## NiSr₃O₄ (R-3c), temp. 300 K
ML-r2SCAN+U results
frequency below which heat is carried (90%): 177 cm-1